Q: What does ML-r2SCAN+rVV10 give for the single-layer PtTe<sub>2</sub>/Pt(100) interface?
A: The work of separation without relaxation is 2.09 J/m².

Q: What does ML-r2SCAN on a learned potential's paths give for interstitial Mg diffusion in orthorhombic Ba<sub>2</sub>Ca<sub>6</sub>MgZn<sub>3</sub>Au<sub>4</sub> (Amm2, orthorhombic) (path: the easiest)?
A: The migration energy barrier is 0.39 eV.

Task: estimate the ML-HSE06 result for rhombohedral K<sub>5</sub>BeSn<sub>2</sub>Sb<sub>4</sub>As (R3m, rhombohedral).
Answer: predicted band gap 0.96 eV

Q: What does ML-HSE06 give for a Si-on-Al substitution in monoclinic Al<sub>4</sub>TiO<sub>8</sub> (C2/m, monoclinic) (remark: further charges may be stable)?
A: The donor level (+/0) above E<sub>v</sub> is 3.40 eV.